Machine-learning estimates, not calculations

* bixbyite In2O3 (Ia-3), Na on In's site next to Na on In's site: ML-estimated HSE06 complex binding energy (Na_In^{-2} + Na_In^{-1} → (Na_In-Na_In)^{-3}, positive means attraction) -0.17 eV
* MgO (Fm-3m), N on O's site next to Sn on Mg's site: surrogate HSE06 (remark: shallow levels aren't counted) ε(+2/+1) − E_v 0.72 eV
* aluminium nitride, beryllium–cobalt complex (Be_Al–Co_i): ML-estimated HSE06 (remark: shallow levels aren't counted) ε(+1/0) − E_v 2.42 eV
* carbon (Fd-3m), aluminum–antimony complex (Al_C–Sb_C): ML-predicted HSE06 complex binding energy (E_F at the VBM, positive means attraction) 1.94 eV
* wurtzite GaN (P63mc), Na on Ga's site next to Ti on Ga's site: ML-predicted HSE06 (remark: shallow levels aren't counted) ε(+1/0) − E_v 0.21 eV
* alpha-aluminium oxide (R-3c), chlorine–copper complex (Cl_i–Cu_i): ML-predicted HSE06 (remark: shallow levels aren't counted) ε(+1/0) − E_v 4.13 eV
* ordered Hf0.5Zr0.5O2 (Pc), lanthanum–beryllium complex (La_Zr–Be_i), chemically ordered alloy: ML-HSE06 complex binding energy (La_Zr^{-1} + Be_i^{-2} → (La_Zr-Be_i)^{-3}, positive means attraction) 0.29 eV
* elemental silicon, diffusion of silicon-site antimony via silicon vacancies, net charge 0: estimated HSE06 migration barrier 1.3 eV
* zinc-blende GaAs (F-43m), Al on Ga's site next to Si on As's site: surrogate HSE06 complex binding energy (E_F at the VBM, positive means attraction) -0.09 eV
* zirconium(IV) silicate (I41/amd), rhenium–cobalt complex (Re_Si–Co_i): ML-estimated HSE06 complex binding energy (Re_Si^{-2} + Co_i^{-1} → (Re_Si-Co_i)^{-3}, positive means attraction) 1.08 eV
* 4H-carborundum, aluminum–lanthanum complex (Al_Si–La_C): ML-estimated HSE06 complex binding energy (E_F at the VBM, positive means attraction) 1.77 eV
* low quartz (silicon(IV) oxide), lithium–beryllium complex (Li_Si–Be_i): surrogate HSE06 (remark: shallow levels aren't counted) E_c − ε(0/−1) 4.14 eV